crystal, symmetry, case, theory, remark, result
Ga6PtY2, "P-3m1, No. 164", -, ML-r²SCAN, -, E_form -0.70 eV/atom
Cmc21 Ag2GeS3(100) on R-3m Bi2Te2Se(0001), -, -, ML-r2SCAN+rVV10, this method failed a lab check, work of separation W_sep 0.26 J/m²
MoTi6MgN8, "Fm-3m, No. 225", -, ML-r²SCAN, -, predicted bandgap energy 0.00 eV
Zr6Y12O, R-3m, (02-21) surface, ML-r²SCAN, -, γ_surf 1.23 J/m²